# Machine-learning estimates (not first-principles results)

La₂HfRuO₆ (space group #14), (11-2) surface plane; ML-r²SCAN; ionization potential (IP) 3.99 eV
C₁₈H₄₂O₂OsP₂ (space group #2), (01-1) surface plane; ML-r2SCAN+U+rVV10; ionization potential (IP) 3.90 eV
Li₂MgO₂ (space group #36), (130) surface plane; ML-r2SCAN+U; ionization potential (IP) 4.51 eV
AuBe₂InSe₄ (space group #121), (102) surface plane; ML-r²SCAN; ionization potential (IP) 5.61 eV
MnCrSe₂ (space group #12), (100) surface plane; ML-r²SCAN; ionization potential (IP) 5.12 eV
Cs2Cu2UTe4 (space group C222), (120) surface; ML-r²SCAN; ionization potential (IP) 3.64 eV
Zn₄SSe₃ (space group #160), (11-20) surface plane; ML-r²SCAN; ionization potential (IP) 6.07 eV
FeOF (space group #84), (100) surface plane; ML-r2SCAN+U; ionization potential (IP) 7.77 eV
CdZn4Si2O8(O2) (space group C2221), (010) surface; ML-r²SCAN; ionization potential (IP) 6.71 eV
TlAgCd₂Se₄ (space group #121), (001) surface plane; ML-r²SCAN; ionization potential (IP) 5.53 eV
K4Fe2O5 (space group C2/c), (11-1) surface; ML-r²SCAN; ionization potential (IP) 2.84 eV
ZnGa₄ZrSi₃O₁₅ (space group #11), (100) surface plane; ML-r²SCAN; ionization potential (IP) 7.73 eV
Mn3PdCl8 (space group R-3), (0001) surface; ML-r²SCAN; ionization potential (IP) 6.75 eV
MnO₂ (space group #58), (101) surface plane; ML-r²SCAN; ionization potential (IP) 7.14 eV
BaCaF₄ (space group #1), (010) surface plane; ML-r²SCAN; ionization potential (IP) 7.85 eV
KGa₃F₈ (space group #129), (102) surface plane; ML-r2SCAN+rVV10; ionization potential (IP) 6.86 eV
Zr3PbO8 (space group P21/c), (211) surface; ML-r2SCAN+rVV10; ionization potential (IP) 6.85 eV
LaP₃O₉ (space group #20), (131) surface plane; ML-r²SCAN; ionization potential (IP) 7.46 eV
NaSnSe₂ (space group #2), (100) surface plane; ML-r²SCAN; ionization potential (IP) 4.73 eV
Ra₂Y₂S₅ (space group #64), (100) surface plane; ML-r²SCAN; ionization potential (IP) 4.48 eV
CsRb₂Nb₃Te₆ (space group #1), (101) surface plane; ML-r²SCAN; ionization potential (IP) 3.24 eV
Li2SrSiTe4 (space group I-42m), (100) surface; ML-r²SCAN; ionization potential (IP) 5.77 eV
Al₇Cd₄InS₁₆ (space group #1), (100) surface plane; ML-r2SCAN+rVV10; ionization potential (IP) 6.57 eV
Ba2CdS3 (space group Cc), (010) surface; ML-r2SCAN+rVV10; ionization potential (IP) 4.51 eV
CaAl₂O₄ (space group #62), (101) surface plane; ML-GGA-PBEsol; ionization potential (IP) 6.39 eV
SrCuMg(PO4)2 (space group P-1), (01-1) surface; ML-r²SCAN; ionization potential (IP) 6.39 eV
BiVO4 (space group P213), (100) surface; ML-r²SCAN; ionization potential (IP) 7.57 eV
CaSi2B2O8 (space group P-1), (1-10) surface; ML-r²SCAN; ionization potential (IP) 6.28 eV
MnPt2GaAl3O11 (space group C2/c), (010) surface; ML-r²SCAN; ionization potential (IP) 5.47 eV
K2GdBr5 (space group Pnma), (011) surface; ML-r²SCAN; ionization potential (IP) 6.48 eV
Zn₃MnSe₄ (space group #121), (110) surface plane; ML-r²SCAN; ionization potential (IP) 5.91 eV
Sb₃AsTe₆ (space group #8), (20-1) surface plane; ML-r²SCAN; ionization potential (IP) 4.90 eV